Surrogate-model predictions

Co2B(211) grown on IrGe(001)
functional: ML-estimated r2SCAN+rVV10
work of separation: 3.3 J/m²

P63/mmc Zr(10-10) on P4/mmm PdHg(110)
functional: ML-estimated r2SCAN+rVV10
work of separation: 3.2 J/m²

rhombohedral trifluoride-structured AlF3(11−20) with an In(101) overlayer
functional: ML-estimated r2SCAN+rVV10
remark: this method failed a lab check: a work of adhesion's change between two substrates
work of separation: 0.2 J/m²

Cr5B3(112) grown on Cu2ZnSiS4(010)
functional: ML-estimated r2SCAN+rVV10
remark: this method failed a lab check: work of separation
work of separation: 2.4 J/m²

YScO3(001) grown on InGaSb2(100) [zincblende (110)]
functional: ML-estimated r2SCAN+rVV10
work of separation: 0.8 J/m²

YAg(110) grown on LiB3O5(100)
functional: ML-estimated r2SCAN+rVV10
remark: this method failed a lab check: work of separation
work of separation: 1.4 J/m²

Bi2Ru2O7(111) grown on Bi(0001)
functional: ML-estimated r2SCAN+rVV10
work of separation: 0.6 J/m²

SrIn2P2(0001) grown on K2SnCl6(110)
functional: ML-estimated r2SCAN+rVV10
work of separation: 0.9 J/m²